{"compound": "1L-BiOBr contacted by Cu(111)", "method": "ML-r2SCAN+rVV10 with HSE06 band edges", "remark": "this method failed a lab check", "φ_Bn [eV]": -0.41}
{"compound": "1L-PtS2 contacted by Zn(0001)", "method": "ML-r2SCAN+rVV10 with HSE06 band edges", "remark": "this method failed a lab check", "φ_Bn [eV]": 0.66}
{"compound": "1L-α-In2Se3 (octahedral In down) contacted by Mo(110)", "method": "ML-r2SCAN+rVV10 with HSE06 band edges", "remark": "this method failed a lab check", "φ_Bn [eV]": 0.19}
{"compound": "1L-WSi2N4 contacted by HfN(100)", "method": "ML-r2SCAN+rVV10 with HSE06 band edges", "remark": "this method failed a lab check", "φ_Bn [eV]": -0.02}